P4/mmm Sr2Nb5O9(001) on Pbcn Rh2O3(001) by ML-r²SCAN+rVV10 (remark: this method failed a lab check) → work per unit area to separate the interface into two free surfaces 2.75 J m⁻²
cubic CoSi2(111)/Pr3AsO3(001) (C2/m) by ML-r²SCAN+rVV10 (remark: this method failed a lab check) → work per unit area to separate the interface into two free surfaces 1.43 J m⁻²
perovskite YScO3(100)/cubic AlAs(110) by ML-r²SCAN+rVV10 (remark: this method failed a lab check) → work per unit area to separate the interface into two free surfaces 1.75 J m⁻²
trigonal NiTe2(0001)/trigonal SiO2(10-10) by ML-r²SCAN+rVV10 (remark: this method failed a lab check) → work per unit area to separate the interface into two free surfaces 0.80 J m⁻²
P63mc ZnS(0001)B on Pbam Pb3O4(110) by ML-r²SCAN+rVV10 (remark: this method failed a lab check) → work per unit area to separate the interface into two free surfaces 0.60 J m⁻²
hexagonal Hf5Ge3(10-10)/triclinic HfZrO4(001) [baddeleyite (001)] by ML-r²SCAN+rVV10 (remark: this method failed a lab check) → work per unit area to separate the interface into two free surfaces 2.73 J m⁻²
Pmn21 Cu2HgSiSe4(110) on R-3m RbYS2(10-11) by ML-r²SCAN+rVV10 (remark: this method failed a lab check) → work per unit area to separate the interface into two free surfaces 0.45 J m⁻²
trigonal SnS2(0001)/hexagonal Nb4AlC3(0001) by ML-r²SCAN+rVV10 (remark: this method failed a lab check) → work per unit area to separate the interface into two free surfaces 3.44 J m⁻²
ε-Cu15Si4(110)/tetragonal CuInSe2(110) by ML-r²SCAN+rVV10 (remark: this method failed a lab check) → work per unit area to separate the interface into two free surfaces 1.43 J m⁻²
tetragonal Cu2ZnGeSe4(001)/fcc Rh(111), coincidence cell 4 by ML-r²SCAN+rVV10 (remark: this method failed a lab check) → work per unit area to separate the interface into two free surfaces 1.94 J m⁻²
cubic Ge(110)/orthorhombic RuSb2(010) by ML-r²SCAN+rVV10 (remark: this method failed a lab check) → work per unit area to separate the interface into two free surfaces 1.55 J m⁻²
Fm-3m ZrB12(110) on F-43m ZnTe(110) by ML-r²SCAN+rVV10 (remark: this method failed a lab check) → work per unit area to separate the interface into two free surfaces 1.25 J m⁻²
P213 OsSi(110) on P4/nmm LaSF(001) by ML-r²SCAN+rVV10 (remark: this method failed a lab check) → work per unit area to separate the interface into two free surfaces 1.26 J m⁻²
hexagonal Ru(10-10)/hexagonal LaCu2(0001) by ML-r²SCAN+rVV10 (remark: this method failed a lab check) → work per unit area to separate the interface into two free surfaces 3.95 J m⁻²
I4/mmm BaO2(001) on C2/m HgCdO2(11-1) by ML-r²SCAN+rVV10 (remark: this method failed a lab check) → work per unit area to separate the interface into two free surfaces 0.57 J m⁻²
hexagonal TaSi2(10-10)/orthorhombic SiS2(100) by ML-r²SCAN+rVV10 (remark: this method failed a lab check) → work per unit area to separate the interface into two free surfaces 0.83 J m⁻²
cubic AlAs(110)/cubic CsF(100) by ML-r²SCAN+rVV10 (remark: this method failed a lab check) → work per unit area to separate the interface into two free surfaces 0.22 J m⁻²
P3121 Te(10-10) on F-43m ZnS(100) by ML-r²SCAN+rVV10 (remark: this method failed a lab check) → work per unit area to separate the interface into two free surfaces 0.39 J m⁻²
fluorite CaF2(111)/orthorhombic AlInN2(010) [wurtzite (10-10)] by ML-r²SCAN+rVV10 (remark: this method failed a lab check) → work per unit area to separate the interface into two free surfaces 0.82 J m⁻²
cubic LiCl(100)/eulytite-type Bi4Ge3O12(110) by ML-r²SCAN+rVV10 (remark: this method failed a lab check) → work per unit area to separate the interface into two free surfaces 0.48 J m⁻²
cubic InSb(110)/tetragonal MoO2(100), coincidence cell 3 by ML-r²SCAN+rVV10 (remark: this method failed a lab check) → work per unit area to separate the interface into two free surfaces 0.60 J m⁻²
trigonal Ni2In3(01-11)/cubic BeS(110) by ML-r²SCAN+rVV10 (remark: this method failed a lab check) → work per unit area to separate the interface into two free surfaces 0.52 J m⁻²
P-6m2 TaN(11-20) on Fm-3m SnTe(110), fit 2 by ML-r²SCAN+rVV10 (remark: this method failed a lab check) → work per unit area to separate the interface into two free surfaces 1.96 J m⁻²
orthorhombic Fe3Al2Si4(010)/tetragonal CuGaSe2(110) by ML-r²SCAN+rVV10 (remark: this method failed a lab check) → work per unit area to separate the interface into two free surfaces 1.74 J m⁻²
tetragonal HfO2(101)/monoclinic Y2SiO5(20-1) by ML-r²SCAN+rVV10 (remark: this method failed a lab check) → work per unit area to separate the interface into two free surfaces 1.73 J m⁻²
trigonal Ta2C(0001)/rhombohedral B13C2(0001) by ML-r²SCAN+rVV10 (remark: this method failed a lab check) → work per unit area to separate the interface into two free surfaces 5.86 J m⁻²
P21/c Bi2O3(010) on P42/mnm TiO2(101), fit 3 by ML-r²SCAN+rVV10 (remark: this method failed a lab check) → work per unit area to separate the interface into two free surfaces 0.83 J m⁻²
orthorhombic BaZnOS(010)/hexagonal WSe2(0001) by ML-r²SCAN+rVV10 (remark: this method failed a lab check) → work per unit area to separate the interface into two free surfaces 0.30 J m⁻²
orthorhombic Nb3B4(001)/tetragonal Cu2WS4(001) by ML-r²SCAN+rVV10 (remark: this method failed a lab check) → work per unit area to separate the interface into two free surfaces 2.20 J m⁻²
4H-CdBr2(0001)/monoclinic BiSe2(100) by ML-r²SCAN+rVV10 (remark: this method failed a lab check) → work per unit area to separate the interface into two free surfaces 0.22 J m⁻²
tetragonal TiAlN2(001) [rock salt (100)]/defect chalcopyrite ZnAl2Se4(100) by ML-r²SCAN+rVV10 (remark: this method failed a lab check) → work per unit area to separate the interface into two free surfaces 0.80 J m⁻²
cubic NaCl(110)/monoclinic ScTaO4(010) by ML-r²SCAN+rVV10 (remark: this method failed a lab check) → work per unit area to separate the interface into two free surfaces 0.64 J m⁻²